Output of a DFT surrogate (not first-principles results):

At the ML-r2SCAN+rVV10 level, an ErAu3(NO2)4(NO3)16(10-2) slab (P-1, #2) shows an E_surf of 0.24 J/m².
According to ML-r²SCAN, Au3Cu on Ga2AsP(110) has an interface energy of 0.69 J/m².